Predictions of a model fitted to DFT for materials that may not exist (not first-principles results):

Os(0001) deposited on ZrO2(111) (baddeleyite structure) / ML-r2SCAN+rVV10 (remark: this method failed a lab check) / separation work 1.52 J m⁻²
Al3Sc(111) deposited on LaScO3(010) (orthorhombic perovskite structure) / ML-r2SCAN+rVV10 (remark: this method failed a lab check) / separation work 1.55 J m⁻²
Tl(0001) deposited on MgO(001) (rock salt structure) / ML-r2SCAN+rVV10 (remark: this method failed a lab check) / separation work 0.45 J m⁻²
Ni(111) deposited on C-terminated W2C(110) (ζ-Fe2N structure) / ML-r2SCAN+rVV10 (remark: this method failed a lab check) / separation work 3.71 J m⁻²
AgMg(110) on TiO2(001) (anatase structure) / ML-r2SCAN+rVV10 (remark: this method failed a lab check) / separation work 1.40 J m⁻²
CoAl(110) on SnO2-ended BaSnO3(001) (cubic perovskite structure) / ML-r2SCAN+rVV10 (remark: this method failed a lab check) / separation work 2.07 J m⁻²
Ir(111) deposited on RhSi(001) (FeSi structure) / ML-r2SCAN+rVV10 (remark: this method failed a lab check) / separation work 3.99 J m⁻²
Al(001) deposited on N-terminated Ta2N(0001) (ε-Fe2N structure) / ML-r2SCAN+rVV10 (remark: this method failed a lab check) / separation work 2.29 J m⁻²